formula; symmetry; case; theory; result
K2Hf8FeO17; P-1; at 300 kelvin; ML-r2SCAN+U; lattice heat diffusivity 1.4 mm²/s
K3Y8Fe3B12; P4/nmm; -; ML-r²SCAN; density 3.8 g/cc
C5H11ClN4O; P21; -; ML-r2SCAN+rVV10; gap to the next-higher conduction band 0.0 eV
Ba4Al3Ge5; P-6m2; -; ML-r²SCAN; atomization energy per atom 3.8 eV atom⁻¹